Surrogate-model predictions

a BaSnO$_3$(100) (Pm$\bar{3}$m)/InGaAs$_2$(100) (P$\bar{4}$m2) [zincblende (110)] stack was studied in ML-estimated r2SCAN+rVV10, where its work of separation equals 1.05 J/m². a LaSn$_3$(110) (Pm$\bar{3}$m)/Ta$_5$B$_6$(010) (Cmmm) stack was studied in ML-estimated r2SCAN+rVV10, where its work of separation equals 2.5 J/m². Within ML-estimated r2SCAN+rVV10, a Cu(100) (Fm$\bar{3}$m)/TiSi$_2$(021) (Cmcm) stack is found to have a work of separation of 3.03 J/m². a Ti$_3$AlC$_2$(0001) (P6$_3$/mmc)/Lu(0001) (P6$_3$/mmc) stack was studied in ML-estimated r2SCAN+rVV10, where its work of separation equals 3.24 J/m². Within ML-estimated r2SCAN+rVV10, a ScF$_3$(100) (Pm$\bar{3}$m)/Pb$_2$ZrTiO$_6$(110) (I4mm) [perovskite (100)] stack is found to have a work of separation of 0.79 J/m². P6/mmm TaB2(0001) on Im-3m K(110) was studied in ML-estimated r2SCAN+rVV10, where its work of separation equals 1.45 J/m². an Os(10$\bar{1}$0) (P6$_3$/mmc)/Ca$_4$As$_2$O(001) (I4/mmm) stack was studied in ML-estimated r2SCAN+rVV10 (remark: this method failed a lab check: work of separation), where its work of separation equals 2.49 J/m². Within ML-estimated r2SCAN+rVV10, Pt(001) deposited on V-terminated V$_3$Si(001) (A15 type) (remark: this method has passed no lab check, and failed one on pairs that react) is found to have a work of separation of 5.93 J/m².